Machine-learning estimates, not calculations

| Crystal | Symmetry | System | Functional | Remark | Result |
|---|---|---|---|---|---|
| baddeleyite-type HfO2 | - | La at a site normally held by Hf paired with a single P atom replacing Hf at nearest-neighbour distance | surrogate HSE06 | - | energy gain upon La_Hf(-1) + P_Hf(-1) → La_Hf–P_Hf(-2) 0.3 eV |
| 2H-WSe2 | P63/mmc | Si at a W site next to Ti on the W site | ML-predicted HSE06 | - | stabilization energy of the pair in Si_W(0) + Ti_W(0) → Si_W–Ti_W(0) 0.13 eV |
| ZnSe | - | Hf_Zn–V_Zn complex [0], zinc-blende | ML-predicted HSE06 | - | migration barrier 1.65 eV |
| beta-Si3N4 | - | nearest-neighbour configuration of a single C atom replacing Si and a single P atom replacing N | ML-estimated HSE06 | shallow levels aren't counted | 0/-1 ionization level above the VBM 3.95 eV |
| 4H-SiC | - | fluorine interstitial beside boron substituting for carbon | surrogate HSE06 | shallow levels aren't counted | transition level for +1/0 relative to the VBM 0.87 eV |
| Hf0.5Zr0.5O2 in hafnia's polar orthorhombic form, with Hf and Zr in alternate (001) planes | - | gallium on the zirconium site next to an extra, interstitial manganese atom | ML-HSE06 | shallow levels aren't counted | +5/+4 thermodynamic level (from VBM) 0.71 eV |
| zinc-blende InP | F-43m | interstitial Be directly beside Sn substituting for In | ML-predicted HSE06 | - | energy lowering upon pairing, Sn_In(+1) + Be_i(+2) → Sn_In–Be_i(+3) -0.76 eV |
| Si | Fd-3m | B(Si) diffusing via V(Si) with charge +1, diamond-cubic | ML-estimated HSE06 | - | long-range migration barrier 2.21 eV |
| A-La2O3 | - | strontium in place of one lanthanum atom next to a Be_i interstitial | surrogate HSE06 | - | pair binding energy at total charge -1 0.14 eV |
| theta-Al2O3 | C2/m | Ge_Al-Mo_Al complex | ML-HSE06 | - | binding energy in the neutral charge state 0.51 eV |
| hexagonal BN | - | single Cl atom replacing N directly beside the V_B defect | estimated HSE06 | - | binding energy (positive if they attract) (Cl_N(+2) + v_B(-1) → Cl_N–v_B(+1)) 5.95 eV |
| zinc-blende AlAs | F-43m | single F atom replacing As paired with P substituting for Al at nearest-neighbour distance | estimated HSE06 | shallow levels aren't counted | position of the 0/-1 level above the VBM 1.99 eV |
| 2H-WS2 | P63/mmc | Ta on W's site next to Ta on W's site | ML-predicted HSE06 | - | binding energy (positive if they attract) (Ta_W(-1) + Ta_W(-1) → Ta_W–Ta_W(-2)) -0.63 eV |
| wurtzite GaN | P63mc | complex of interstitial F and Hf occupying one Ga site at nearest-neighbour separation | estimated HSE06 | - | binding energy (positive if they attract) (between neutral defects) 3.55 eV |
| InGaZnO4 | P2/m | Sb on In's site next to interstitial N, an ordered alloy | surrogate HSE06 | shallow levels aren't counted | transition level for +4/+3 relative to the VBM 0.32 eV |
| zinc-blende SiGe | - | strontium on the silicon site next to yttrium substituting for silicon, an ordered alloy | ML-HSE06 | - | binding energy evaluated at the valence band's top 0.56 eV |